Estimates, from a fitted model

For each compound: ML-estimated elastic constant c44 [GPa]; ML-estimated fusion temperature [K]; ML-estimated bulk modulus [GPa]; ML-estimated total thermal conductivity [W/(cm K)]
Te0.8Co5.688Zn0.632W0.88: 84, 1473, 175, 0.059
Nb-Ti compound Nb0.79Ti0.21: 24.6, 2134, 152, 0.191
Ta5SiS2: 96, 2238, 202, 0.0392
Na2Li2Dy2Se2S11: 17.3, 905, 37.5, 0.0122
Mg-Pb compound MgPb2: 10.1, 621, 36.5, 0.274
platinum telluride (Pt3Te): 27.3, 1328, 129, 0.120
Cd-In compound Cd0.1In0.9 [No. 139]: 7.4, 418, 41.7, 0.53
Ce-Pr compound Ce0.998Pr0.002: 19.2, 751, 19.6, 0.103